Estimates, from a fitted model

Columns: ML-estimated enthalpy of formation ΔH_f [eV/atom]; ML-estimated atomic volume [Å³]
Rb₄HgBr₆ -1.64, 36.8
HfSr2 [Fd-3m] 0.11, 40.8
Cl₃N [P6₃] 0.07, 25.4
RbBi₁₃ -0.05, 34.3
CoClO -1.01, 15.69
Gd₃Bi₂As₅ -0.91, 24.5
Ho₀.₈₅Sm₀.₁₅CrO₂.₉₈₂ -3.22, 11.07
SeCo₂ -0.17, 13.73